Machine-learning estimates for known or invented materials (not first-principles results).

When a FeSi3 electrode on ZrO2 is calculated with ML-DFT (r2SCAN) (remark: a learned potential made the glass; this method failed a lab check), the effective work function is 3.93 eV.
When a Hf3Ir electrode on ZrO2 is calculated with ML-DFT (r2SCAN) (remark: a learned potential made the glass; this method failed a lab check), the effective work function is 3.65 eV.
We ran ML-DFT (r2SCAN) on a Be3Hf electrode on Al2O3, with 7 O/nm² at the interface (remark: a learned potential made the glass; this method failed a lab check) and found that its effective work function is 3.69 eV.
We ran ML-DFT (r2SCAN) on a crystalline HfW electrode on HfO2, with 7 O/nm² at the interface (remark: a learned potential made the glass; this method failed a lab check) and found that its effective work function is 3.75 eV.
We ran ML-DFT (r2SCAN) on a Fe3Al electrode on Al2O3, with 2 O/nm² at the interface (remark: a learned potential made the glass; this method failed a lab check) and found that its effective work function is 4.36 eV.
When a crystalline Hf3CdC4 electrode on ZrO2 is calculated with ML-DFT (r2SCAN) (remark: a learned potential made the glass; this method failed a lab check), the effective work function is 3.82 eV.
We ran ML-DFT (r2SCAN) on a CdRu electrode on HfO2 (remark: a learned potential made the glass; this method failed a lab check) and found that its effective work function is 3.80 eV.
When a NiPt electrode on HfO2 is calculated with ML-DFT (r2SCAN) (remark: a learned potential made the glass; this method failed a lab check), the effective work function is 4.81 eV.
When an Au3Si electrode on HfO2 is calculated with ML-DFT (r2SCAN) (remark: a learned potential made the glass; this method failed a lab check), the effective work function is 4.25 eV.
When a NbCu electrode on SiO2 is calculated with ML-DFT (r2SCAN) (remark: a learned potential made the glass; this method failed a lab check), the effective work function is 4.03 eV.
When a largely disordered AlZr electrode on Al2O3 is calculated with ML-DFT (r2SCAN) (remark: a learned potential made the glass; this method failed a lab check), the effective work function is 3.63 eV.
We ran ML-DFT (r2SCAN) on a crystalline Ti3TaC4 electrode on HfSiO4, with 4.5 O/nm² at the interface (remark: a learned potential made the glass; this method failed a lab check) and found that its effective work function is 3.98 eV.
We ran ML-DFT (r2SCAN) on a BaPt electrode on HfO2 (remark: a learned potential made the glass; this method failed a lab check) and found that its effective work function is 3.37 eV.
We ran ML-DFT (r2SCAN) on Mn3Sr on amorphous Al2O3 (remark: a learned potential made the glass; this method failed a lab check) and found that its effective work function is 3.27 eV.
We ran ML-DFT (r2SCAN) on a crystalline La3AlC4 electrode on HfO2, with 4.5 O/nm² at the interface (remark: a learned potential made the glass; this method failed a lab check) and found that its effective work function is 3.44 eV.
We ran ML-DFT (r2SCAN) on a crystalline Mo3Ni electrode on HfO2 (remark: a learned potential made the glass; this method failed a lab check) and found that its effective work function is 4.06 eV.
When a W3Ni electrode on SiO2 is calculated with ML-DFT (r2SCAN) (remark: a learned potential made the glass; this method failed a lab check), the effective work function is 4.24 eV.
We ran ML-DFT (r2SCAN) on a Sc3Sr electrode on HfSiO4 (remark: a learned potential made the glass; this method failed a lab check) and found that its effective work function is 3.60 eV.
We ran ML-DFT (r2SCAN) on a Ti3Be electrode on SiO2 (remark: a learned potential made the glass; this method failed a lab check) and found that its effective work function is 3.74 eV.
We ran ML-DFT (r2SCAN) on a largely disordered LaTa electrode on Al2O3, with 4.5 O/nm² at the interface (remark: a learned potential made the glass; this method failed a lab check) and found that its effective work function is 3.03 eV.
When a crystalline NbN electrode on SiO2 is calculated with ML-DFT (r2SCAN) (remark: a learned potential made the glass; this method failed a lab check), the effective work function is 3.53 eV.
When an AuLa electrode on HfSiO4 is calculated with ML-DFT (r2SCAN) (remark: a learned potential made the glass; this method failed a lab check), the effective work function is 3.76 eV.
When Be3Hf on amorphous SiO2 is calculated with ML-DFT (r2SCAN) (remark: a learned potential made the glass; this method failed a lab check), the effective work function is 3.84 eV.
When a Mo3Re electrode on ZrO2 is calculated with ML-DFT (r2SCAN) (remark: a learned potential made the glass; this method failed a lab check), the effective work function is 4.03 eV.
We ran ML-DFT (r2SCAN) on a crystalline Ta3MoC4 electrode on SiO2 (remark: a learned potential made the glass; this method failed a lab check) and found that its effective work function is 4.09 eV.
We ran ML-DFT (r2SCAN) on a Co3Ru electrode on ZrO2, with 4.5 O/nm² at the interface (remark: a learned potential made the glass; this method failed a lab check) and found that its effective work function is 4.91 eV.
We ran ML-DFT (r2SCAN) on a W3N electrode on HfSiO4, with 2 O/nm² at the interface (remark: a learned potential made the glass; this method failed a lab check) and found that its effective work function is 4.58 eV.
We ran ML-DFT (r2SCAN) on Nb3V on amorphous HfSiO4 (remark: a learned potential made the glass; this method failed a lab check) and found that its effective work function is 4.07 eV.
We ran ML-DFT (r2SCAN) on a crystalline CdNb electrode on ZrO2 (remark: a learned potential made the glass; this method failed a lab check) and found that its effective work function is 3.67 eV.
When CaSi on amorphous HfO2 with 4.5 O/nm² between them is calculated with ML-DFT (r2SCAN) (remark: a learned potential made the glass; this method failed a lab check), the effective work function is 3.44 eV.
We ran ML-DFT (r2SCAN) on a crystalline Zr3AlN4 electrode on Al2O3 (remark: a learned potential made the glass; this method failed a lab check) and found that its effective work function is 3.95 eV.
When an In3Cu electrode on ZrO2 is calculated with ML-DFT (r2SCAN) (remark: a learned potential made the glass; this method failed a lab check), the effective work function is 4.03 eV.